Learned estimates of DFT results for known or invented materials:

amorphous Ti51Zn30Ta10Ba9 oxide | ML-r²SCAN with HSE06's shift (remark: a learned potential made the glass; this method failed a lab check) | predicted Tauc-plot optical bandgap 4.21 eV
Pt2Co2Mn (P4/m) | ML-DFT (r2SCAN) | shear modulus μ 81 GPa